monolayer PtS₂ contacted by NbN (100); ML-r²SCAN+rVV10; unrelaxed work of separation W_sep: 1.98 J/m2
monolayer SnO contacted by TiTe₂; ML-r²SCAN+rVV10; unrelaxed work of separation W_sep: 0.22 J/m2
monolayer ZrSe₂ contacted by TaSe₂; ML-r²SCAN+rVV10; unrelaxed work of separation W_sep: 0.26 J/m2
monolayer MoSSe (Se side down) on V(100); ML-r²SCAN+rVV10; unrelaxed work of separation W_sep: 3.16 J/m2
monolayer MoTe₂ contacted by ZrSiSe; ML-r²SCAN+rVV10; unrelaxed work of separation W_sep: 0.31 J/m2
monolayer InSe contacted by TiSe₂; ML-r²SCAN+rVV10; unrelaxed work of separation W_sep: 0.24 J/m2
monolayer GaSe contacted by TaS₂; ML-r²SCAN+rVV10; unrelaxed work of separation W_sep: 0.26 J/m2
monolayer SnSe contacted by VSe₂; ML-r²SCAN+rVV10; unrelaxed work of separation W_sep: 0.40 J/m2
monolayer PtS₂ contacted by TaC (100); ML-r²SCAN+rVV10; unrelaxed work of separation W_sep: 1.27 J/m2
monolayer InSe contacted by As (0001); ML-r²SCAN+rVV10; unrelaxed work of separation W_sep: 0.23 J/m2
monolayer arsenene on Ru(0001); ML-r²SCAN+rVV10; unrelaxed work of separation W_sep: 2.04 J/m2
monolayer Sb₂Te₃ contacted by As (0001); ML-r²SCAN+rVV10; unrelaxed work of separation W_sep: 0.29 J/m2
monolayer Bi2Te3 on AuIn2(111); ML-r²SCAN+rVV10; unrelaxed work of separation W_sep: 0.49 J/m2
monolayer Bi₂Se₃ contacted by NbC (100); ML-r²SCAN+rVV10; unrelaxed work of separation W_sep: 0.66 J/m2
monolayer GeSe on Rh(100); ML-r²SCAN+rVV10; unrelaxed work of separation W_sep: 3.73 J/m2
monolayer PtTe₂ contacted by In (101); ML-r²SCAN+rVV10; unrelaxed work of separation W_sep: 0.57 J/m2
monolayer BiOBr contacted by Rh (110); ML-r²SCAN+rVV10; unrelaxed work of separation W_sep: 0.84 J/m2
monolayer HfSe₂ contacted by Ta₂Se; ML-r²SCAN+rVV10; unrelaxed work of separation W_sep: 0.38 J/m2
monolayer WSSe (S side down) on Ta(110); ML-r²SCAN+rVV10; unrelaxed work of separation W_sep: 1.81 J/m2
monolayer MoSSe (S side down) contacted by VSe₂; ML-r²SCAN+rVV10; unrelaxed work of separation W_sep: 0.31 J/m2
monolayer WSSe (Se side down) contacted by Fe (110); ML-r²SCAN+rVV10; unrelaxed work of separation W_sep: 1.19 J/m2
monolayer GaTe contacted by CoSi₂ (111); ML-r²SCAN+rVV10; unrelaxed work of separation W_sep: 0.33 J/m2
monolayer arsenene contacted by Ag (111); ML-r²SCAN+rVV10; unrelaxed work of separation W_sep: 0.83 J/m2
monolayer WSSe (S side down) contacted by TiN (100); ML-r²SCAN+rVV10; unrelaxed work of separation W_sep: 0.69 J/m2
monolayer PdSe₂ contacted by NiSi₂ (111); ML-r²SCAN+rVV10; unrelaxed work of separation W_sep: 1.84 J/m2
monolayer arsenene contacted by Ta (110); ML-r²SCAN+rVV10; unrelaxed work of separation W_sep: 3.23 J/m2
monolayer MoTe2 on IrO2(110); ML-r²SCAN+rVV10; unrelaxed work of separation W_sep: 0.55 J/m2
monolayer PtTe2 on Os(0001); ML-r²SCAN+rVV10; unrelaxed work of separation W_sep: 1.83 J/m2
monolayer SnSe on Sb(01-12); ML-r²SCAN+rVV10; unrelaxed work of separation W_sep: 0.46 J/m2
monolayer MoSe2 on MoSi2(110); ML-r²SCAN+rVV10; unrelaxed work of separation W_sep: 0.78 J/m2
monolayer GaSe contacted by PdTe₂; ML-r²SCAN+rVV10; unrelaxed work of separation W_sep: 0.25 J/m2
monolayer HfS2 on Hf(10-10); ML-r²SCAN+rVV10; unrelaxed work of separation W_sep: 2.74 J/m2